1. AlGaAs2(001) contacted by K: ML-r²SCAN interfacial energy per unit area (γ_int) -0.18 J m-2
2. Ir on O-terminated diamond(111): ML-r²SCAN interfacial energy per unit area (γ_int) 0.42 J m-2
3. c-BN(001) contacted by Y2Au: ML-r²SCAN interfacial energy per unit area (γ_int) 2.07 J m-2
4. In2AsP(001) contacted by VP: ML-r²SCAN interfacial energy per unit area (γ_int) 1.38 J m-2
5. InAlAs2(001) contacted by ErZn12: ML-r²SCAN interfacial energy per unit area (γ_int) 0.55 J m-2
6. diamond(100) contacted by YCo3: ML-r²SCAN interfacial energy per unit area (γ_int) 3.46 J m-2
7. Si(100) contacted by ZrGa2, with segregated Pd: ML-r²SCAN interfacial energy per unit area (γ_int) 0.64 J m-2
8. O-terminated diamond(100) contacted by PdSb: ML-r²SCAN interfacial energy per unit area (γ_int) -0.83 J m-2
9. ZnSe(001) contacted by HfB2: ML-r²SCAN interfacial energy per unit area (γ_int) 1.12 J m-2
10. ZrN on Si(001), with segregated F: ML-r²SCAN interfacial energy per unit area (γ_int) 0.69 J m-2
11. NiAl on AlP(110): ML-r²SCAN interfacial energy per unit area (γ_int) 1.43 J m-2
12. La3In on Si(110): ML-r²SCAN interfacial energy per unit area (γ_int) -0.82 J m-2
13. InGaAs2(110) contacted by Zr2Ag: ML-r²SCAN interfacial energy per unit area (γ_int) -0.96 J m-2
14. YIn3 on CdTe(110): ML-r²SCAN interfacial energy per unit area (γ_int) 0.02 J m-2
15. β-Ga2O3(001) contacted by NbPtSi: ML-r²SCAN interfacial energy per unit area (γ_int) 1.17 J m-2
16. Ga2AsP(110) contacted by TiAl: ML-r²SCAN interfacial energy per unit area (γ_int) 0.29 J m-2
17. c-BN(110) contacted by YPt2: ML-r²SCAN interfacial energy per unit area (γ_int) 3.35 J m-2
18. InGaP2(110) contacted by CuSe2: ML-r²SCAN interfacial energy per unit area (γ_int) 0.11 J m-2
19. GaN(10-10) contacted by AgZn: ML-r²SCAN interfacial energy per unit area (γ_int) 1.37 J m-2
20. CdSe(0001) contacted by Mg2Cu: ML-r²SCAN interfacial energy per unit area (γ_int) -0.74 J m-2
21. Si(100) contacted by Hf2Cu, with segregated H: ML-r²SCAN interfacial energy per unit area (γ_int) -0.11 J m-2
22. InAlP2(001) contacted by Ru2Si: ML-r²SCAN interfacial energy per unit area (γ_int) 0.73 J m-2
23. AlGaN2(0001) contacted by PtTe: ML-r²SCAN interfacial energy per unit area (γ_int) 1.29 J m-2
24. InAs(100) contacted by MgRh: ML-r²SCAN interfacial energy per unit area (γ_int) 0.15 J m-2
25. AlP(001) contacted by MoNi4: ML-r²SCAN interfacial energy per unit area (γ_int) 0.56 J m-2
26. GaN(0001) contacted by Ta3Sn: ML-r²SCAN interfacial energy per unit area (γ_int) 0.43 J m-2
27. VSb2 on AlGaAs2(110): ML-r²SCAN interfacial energy per unit area (γ_int) 0.92 J m-2
28. O-terminated diamond(100) contacted by La2Ni3: ML-r²SCAN interfacial energy per unit area (γ_int) -5.25 J m-2
29. Ni2Si on AlGaN2(10-10): ML-r²SCAN interfacial energy per unit area (γ_int) 2.00 J m-2
30. CdZnTe2(001) contacted by LaOs2: ML-r²SCAN interfacial energy per unit area (γ_int) -0.89 J m-2
31. WB2 on Si(110): ML-r²SCAN interfacial energy per unit area (γ_int) 1.50 J m-2
32. Pd2Si on 3C-SiC(001): ML-r²SCAN interfacial energy per unit area (γ_int) 1.65 J m-2